Estimated by a model fitted to DFT

[surrogate DFT-HSE06] β-Ga2O3 in C2/m, pair made of a lanthanum dopant on a gallium site and a zinc dopant on a gallium site (remark: shallow levels aren't counted): transition level above valence band (+1/0) = 0.69 eV
[surrogate DFT-HSE06] monoclinic ZrO2, pair made of a carbon dopant on an oxygen site and a carbon dopant on a zirconium site (remark: shallow levels aren't counted): transition level above valence band (+4/+2) = 2.72 eV
[ML-DFT-HSE06] orthorhombic HfO2 in Pca21, pair made of a lutetium dopant on a hafnium site and a tungsten dopant on a hafnium site (remark: shallow levels aren't counted): transition level above valence band (-2/-4) = 5.27 eV
[ML-DFT-HSE06] cubic ZnTe, pair made of a bromine dopant on a tellurium site and a lanthanum dopant on a zinc site (remark: shallow levels aren't counted): transition level above valence band (+1/0) = 2.04 eV